# Properties predicted by machine learning for real and hypothetical materials

LiCaAs [Pnma], interstitial H atom | ML-DFT-HSE06 (remark: further charges may be stable) | transition level above valence band (+1/0): 0.57 eV
MgCd3Te4 [Amm2], Mo dopant on a Mg site | ML-r2SCAN+rVV10 with HSE06 band edges (remark: further charges may be stable) | transition level above valence band (+1/0): 0.87 eV
Al2GeSe [I-42d], interstitial H atom | ML-DFT-HSE06 (remark: further charges may be stable) | transition level above valence band (+1/0): 1.01 eV
Ca3Al2As4 [C2/c], Co dopant on a Ca site | ML-DFT-HSE06 (remark: further charges may be stable) | transition level above valence band (+1/0): 0.01 eV
BiIrS [P2_13], N dopant on a S site | ML-r2SCAN with HSE06 band edges (remark: further charges may be stable) | transition level above valence band (+1/0): 0.44 eV
ScAl7N8 [Cm], Fe dopant on an Al site | ML-DFT-HSE06 (remark: further charges may be stable) | transition level above valence band (+1/0): 0.45 eV
HgCd2Te3 [Cc], Te antisite on the Cd site | ML-r2SCAN+rVV10 with HSE06 band edges (remark: further charges may be stable) | transition level above valence band (+1/0): 0.38 eV
MnFe2TiO6 [R3], H dopant on an O site | ML-DFT-HSE06 (remark: further charges may be stable) | transition level above valence band (+1/0): 1.91 eV
UZn3WO9 [P4/nbm], interstitial O | ML-DD-RSH-CAM (remark: further charges may be stable) | transition level above valence band (+1/0): 1.97 eV
HgMnS2 [Pmn2_1], S antisite on the Hg site | ML-DFT-HSE06 (remark: further charges may be stable) | transition level above valence band (+1/0): 0.47 eV
Zn3(AsO4)2 [P2_1/c], N dopant on an O site | ML-DFT-HSE06 (remark: further charges may be stable) | transition level above valence band (+1/0): 0.91 eV
Ca9Ge3O2 [P-3m1], missing Ca atom | ML-r2SCAN with HSE06 band edges (remark: further charges may be stable) | transition level above valence band (+1/0): 0.01 eV
Zn2SnSiAs4 [I-4], Al dopant on a Zn site | ML-DFT-HSE06 (remark: further charges may be stable) | transition level above valence band (+1/0): 1.37 eV
Mg4CdS5 [I-4m2], Cd antisite on the S site | ML-DD-RSH-CAM (remark: further charges may be stable) | transition level above valence band (+1/0): 3.24 eV
InP [F-43m], Zr dopant on an In site | ML-DFT-HSE06 (remark: further charges may be stable) | transition level above valence band (+1/0): 1.37 eV
Sr2Sn3O8 [C2/m], Sn self-interstitial | ML-DFT-HSE06 (remark: further charges may be stable) | transition level above valence band (+1/0): 3.72 eV